{"formula": "Fe₀.₆Si₀.₁₉P₀.₂₁ glass", "xc": "ML-r2SCAN", "remark": "a learned potential made the glass; the modulus is about 15% above a fully relaxed glass's", "tensile modulus [GPa]": 164}
{"formula": "Ru(0001) in contact with rutile-type SiO₂(100)", "xc": "ML-r²SCAN+rVV10 with HSE06 band edges", "barrier height Φ_Bn [eV]": 2.78}
{"formula": "amorphous SiO2/HfO2 with an oxide layer of 75% Ta and 25% Dy", "xc": "ML-r2SCAN", "remark": "a learned potential made the glass; this method failed a lab check; the HfO2 is largely crystalline", "threshold voltage shift [V]": -0.148}
{"formula": "C16H17BrN2O4", "sg": "P-1", "xc": "ML-r2SCAN", "bulk modulus [GPa]": 11.8}
{"formula": "Sn(110)/Mo(100) interface", "xc": "ML-r²SCAN+rVV10", "remark": "this method failed a lab check", "work of separation per unit area [J/m2]": 3.37}
{"formula": "Sc2Al2Tl2H9F9", "sg": "P63mc", "case": "(11-20) surface", "xc": "ML-r2SCAN", "surface energy per unit area [J/m2]": 0.33}
{"formula": "Fe4Os5", "sg": "I4/mmm", "case": "(112) surface", "xc": "ML-r2SCAN", "surface energy per unit area [J/m2]": 2.78}
{"formula": "HgZn3Se4", "sg": "Pmn21", "case": "Zn vacancy, in the growth that favours it most", "xc": "ML-r²SCAN+rVV10 with HSE06 band edges", "remark": "further charges may be stable", "defect formation energy with E_F halfway between the VBM and CBM [eV]": 1.11}